Estimates, from a fitted model

For each compound: ML-estimated linear thermal expansivity [×10⁻⁶ K⁻¹]; ML-estimated formation enthalpy [eV/atom]
CeCu₂Ga₀.₄₅Ge₁.₅₅ 15.2 -0.54
C₄Li₂O₇ 26.1 -1.59
C₇Ga₄MnTa₉Ti₆ 8.2 -0.70
C₂CaMnO₆ 14.0 -2.17
InK₃Sb₂ 26.1 -0.50
Pb₀.₄₄Bi₀.₅₆ 21.1 -0.05
CrFeMnNi 14.9 -0.07
Al₄Se₇Sr 11.1 -1.33